Surrogate-model predictions

Compound; Space group; System; Theory; Remark; Result
C; Fd-3m; W atom at an interstitial site in charge state +1, diamond-cubic; ML-estimated HSE06; -; diffusion barrier 2.83 eV
CaF2; Fm-3m; Si_i carrying total charge +4, fluorite-type; ML-HSE06; -; migration barrier 2.3 eV
wurtzite AlN; P63mc; single Hf atom replacing Al with As at a site normally held by N as its nearest neighbour; ML-predicted HSE06; -; binding energy (positive if they attract) (between neutral defects) 0.42 eV
rutile SnO2; -; Hf on Sn's site next to N on O's site; ML-predicted HSE06; -; binding energy of the complex formed via Hf_Sn(0) + N_O(+2) → Hf_Sn–N_O(+2) 0.35 eV
bulk hexagonal BN; -; Al at a B site next to a F_N substitution; ML-HSE06; shallow levels aren't counted; -1/-2 thermodynamic level (from VBM) 5.38 eV
SiGe, ordered as zinc blende (the real alloy is random); -; O interstitial next to Ag occupying one Ge site; estimated HSE06; -; complex binding energy for total charge +1 0.56 eV
cubic CdTe; -; F at a site normally held by Te directly beside the Fe_i defect; ML-estimated HSE06; shallow levels aren't counted; +2/+1 charge-state transition energy above the VBM 0.57 eV
SiC; -; Fe_C–V_C pair, q = -2, 3C; ML-predicted HSE06; -; activation energy for migration 4.49 eV